Neural-network predictions for possibly hypothetical materials:

With ML-r2SCAN+SOC, we obtain for Ga2SbAs [I-42d] a valence-band spin-splitting constant of 0.1187 eV Å.
With ML-r2SCAN, we obtain for hexagonal Ce3ZnTlS7 [P63] (T = 300 K) a phonon thermal diffusivity Dph of 0.58 mm²/s.